Neural-network predictions for materials that may not exist (not calculations):

Calculations on amorphous SiAlOxNy (Si:Al = 68:32, O:N = 62:38) with an ML model of a learned potential yield a density of 2.73 g/cm³.
With ML-RPBE, we obtain for the (001) surface of Mg3Pt4 (I4/mmm) a work function of 4.30 eV.
With ML-DFT (r2SCAN), we obtain for the (001) surface plane of TaPbS3 (Pnma, No. 62) an adsorption energy of O by r2SCAN of 0.42 eV.
Calculations on ordered FrNa2Ta0.25Nb0.75S4 (I-42m, No. 121) with ML-r²SCAN+rVV10 yield a bulk modulus of 21.9 GPa.
Calculations on a N dopant on an O site in TaScO4 (Cmmm, No. 65) with an ML model of the study of a defect (r²SCAN, against HSE06's band edges) (remark: further charges may be stable) yield a defect's formation energy in mid-gap, under the growth that favours it of 1.77 eV.
Calculations on Ba(OH)I (Pnma) with ML-hybrid DFT (HSE06) yield an electronic permittivity of 3.32.
With ML-DFT (r2SCAN), we obtain for the (100) surface plane of BaBr2·H2O (Pnma, No. 62) (from the bulk band edges) an ionization energy of 6.83 eV.
With ML-r²SCAN+U, we obtain for Fe14Cr7F48 (P21, No. 4) an electron effective mass of 21.7 electron masses.
With ML-hybrid DFT (HSE06), we obtain for BaLiCsF4 (Cmcm, No. 63) a predicted band gap of 8.38 eV.
With ML-DFT (r2SCAN), we obtain for C4H6O3N2 (P1, No. 1) a hole mass of 6.2 m_e.
With ML-DFT (r2SCAN), we obtain for the dilute limit of In doping in Ir (Fm-3m, No. 225) a heat of solution from its element of 0.51 eV.
With ML-DFT (r2SCAN), we obtain for Ca5Si16NiPt12 (Pmmm) a shear modulus of 62 GPa.
Calculations on the (11-2) surface plane of CaTe2As2 (Cc, No. 9) (from the bulk band edges) with ML-DFT (r2SCAN) yield an ionization energy of 4.94 eV.
Calculations on the (110) surface of Sc5S2 (C2/c) with ML-DFT (r2SCAN) yield a work function of 3.07 eV.
Calculations on Al on Li's site in LiSiC2 (I41/a) (in the growth that favours it most) with ML-r²SCAN with HSE06 band edges (remark: further charges may be stable) yield a formation energy with Fermi level in mid gap of 2.09 eV.
With ML-PBE0, we obtain for BaCa7Y4Nb4O24 (P3m1) an electronic permittivity of 3.85.
With ML-r²SCAN+rVV10, we obtain for the (0001) surface plane of ScLiS2 (R-3m, No. 166) a surface energy of 0.60 J/m².
With ML-r²SCAN+rVV10, we obtain for Ga2Ta2C (P63/mmc, No. 194) a predicted band gap of 0.00 eV.
Calculations on the (001) surface of Cs3NaTh2S6 (C2/m) with ML-DFT (r2SCAN) yield a surface energy of 0.32 J/m².
With ML-r²SCAN+rVV10 with HSE06 band edges, we obtain for the holmium arsenide (100)/AgLaOS(001) interface (remark: this method failed a lab check; 4f levels left out) an electron barrier of 1.60 eV.
With ML-r²SCAN with HSE06 band edges, we obtain for the palladium ditelluride–zinc oxide (0001) interface (remark: this method failed a lab check) an electron barrier of -0.49 eV.
Calculations on hafnium(0001)/potassium aurate (001) with ML-r²SCAN+rVV10 (remark: this method failed a lab check) yield a work of separation of 0.40 J/m².
Calculations on In0.9375Al0.0625As0.75Sb0.25/In0.1875Al0.8125As0.5Sb0.5 on InP(001) with ML-HSE06+SOC (remark: this method failed a lab check) yield a hole barrier from the first layer into the second of 0.33 eV.
Calculations on GeIrTe (Pbca, No. 61) with ML-DFT (r2SCAN) yield an electron effective mass of 0.79 electron masses.